Estimated by a model fitted to DFT

formula & method & remark & W$_{sep}$ [J m⁻²] \\
\hline
cubic CoSi(110) on a fcc Rh(110) substrate & surrogate r2SCAN+rVV10 & - & 4.71 \\
cubic MgAu(110) on an orthorhombic ScGe$_2$(021) substrate & surrogate r2SCAN+rVV10 & - & 1.71 \\
F-43m SiC(111)A on R-3 CrCl3(0001) & surrogate r2SCAN+rVV10 & - & 0.45 \\
cubic LaZn(110) on an orthorhombic NiSi(111) substrate & surrogate r2SCAN+rVV10 & - & 2.95 \\
β-YSF(0001) on a cubic CaSe(100) substrate & surrogate r2SCAN+rVV10 & - & 0.87 \\
hexagonal Nb$_3$Se$_4$(10-10) on a CsCl-type SmRh(110) substrate & surrogate r2SCAN+rVV10 & - & 2 \\
P6/mmm YCu5(10-10) on P63/mmc MoTe2(0001) & surrogate r2SCAN+rVV10 & this method failed a lab check: work of separation & 1.16 \\
P-6m2 ZrTe(11-20) on I-42d AgAlS2(110) & surrogate r2SCAN+rVV10 & this method failed a lab check: work of separation & 0.96 \\